A fitted model's guesses for materials that may not exist (not simulated directly).

1. Ti-V-Rh compound Ti6VRh5 (#65): ML-r2SCAN unscreened plasma frequency 3.45 eV
2. zirconium aluminum carbide (Zr3AlC2) (#194), (10-16) surface: ML-LDA work function φ 3.63 eV
3. HfAg4GeTe2O12 (#163): ML-r2SCAN shear modulus μ 27.7 GPa
4. amorphous Si43Ga33Zn24 oxide: ML-r2SCAN (remark: a learned potential made the glass) static dielectric constant ε0 7.6
5. amorphous Sn58As25Al17 oxide: ML-r2SCAN+rVV10 (remark: a learned potential made the glass) mass density (ρ) 5.57 g cm⁻³
6. indium hafnium titanium selenide (InHf3TiSe8) (#166): ML-r2SCAN+rVV10 formation energy from the elements -1.36 eV atom⁻¹
7. aluminum nitride (AlN) (#186), Be-for-Al substitution (BeAl): an ML model of the study of a defect (r2SCAN, against HSE06's band edges) (remark: further charges may be stable) formation energy of the defect with the Fermi level at mid-gap, under growth conditions that favour it 1.05 eV
8. orthorhombic Ca3AsN(110)/cubic CdS(110) junction, lattice match 2: ML-r2SCAN+rVV10 with HSE06 band edges band offset VBM(Ca3AsN) − VBM(CdS) 1.87 eV